Estimates, from a fitted model

# ML-estimated Poisson's ratio; ML-estimated highest Raman-active frequency [cm⁻¹]; ML-estimated incompressibility [gigapascals]; ML-estimated thermal conductivity κ [W/(m K)]; ML-estimated modulus of rigidity [GPa]
Rb₆CaSi₇O₁₈ = 0.24, 1101, 50, 1.43, 28.1
LaGa8Mn4 = 0.22, 272, 90, 9.0, 57
dysprosium barium indium oxide Dy₂BaIn₂O₇ (I4/mmm, No. 139) = 0.29, 683, 140, 2.52, 68
Pb-Au compound PbAu₅ = 0.41, 137, 120, 39.2, 20.8
Cu₂Ga₀.₁Si₀.₉S₃ (Imm2, No. 44) = 0.30, 551, 80, 1.88, 31.7
copper iron sulfide CuFe₄S = 0.33, 399, 130, 11.4, 49.8
BI₂.₇Br₀.₃ = 0.29, 739, 7.9, 1.32, 3.99
AuC₆N₅H₄ (P-1, No. 2) = 0.33, 3537, 11, 2.14, 5.5
Cr₂SiLi = 0.19, 473, 110, 15.5, 85
Ti₂P₀.₀₃Ge₀.₉₇Si (P2₁/m, No. 11) = 0.23, 450, 140, 10.0, 87
K4IrO4 = 0.30, 663, 36, 1.69, 15.9
zinc magnesium oxide Zn₀.₀₅Mg₀.₉₅O (Fm-3m, No. 225) = 0.19, 522, 160, 18.5, 124
Lu₃TaSb₂O₁₁ = 0.28, 831, 160, 2.01, 76
Al₀.₅In₀.₅Te₂.₀₄Tl = 0.27, 306, 21, 0.425, 13.8
Ni₃GeC₂ = 0.31, 738, 180, 31.1, 77
C₇H₆N₄Ba = 0.30, 3007, 18, 2.54, 10.2